Output of a DFT surrogate for known or invented materials (not simulated directly):

Q: What does ML-r²SCAN give for Gd5 Mg5 N2 Se8(010) (space group Cmcm)?
A: The specific surface energy is 0.6 J m⁻².

Q: What does ML-r²SCAN give for Al4 Mo2 Sc1(321) (space group I4/mmm)?
A: The specific surface energy is 2.1 J m⁻².

Task: estimate the ML-r²SCAN result for Ba1 Li1 O3 Tl1(110) (space group Cc).
Answer: specific surface energy 0.7 J m⁻²

Q: What does ML-r²SCAN give for Ru1 Si2 Tb1(100) (space group Pnma)?
A: The specific surface energy is 1.8 J m⁻².